Surrogate-model predictions

orthorhombic Rh2O3(100)/monoclinic ZrS3(001); estimated r2SCAN+rVV10; work per unit area to separate the interface into two free surfaces: 1.08 J/m²
rhombohedral NaErS2(10-14)/orthorhombic CaZrO3(010); estimated r2SCAN+rVV10; work per unit area to separate the interface into two free surfaces: 1.53 J/m²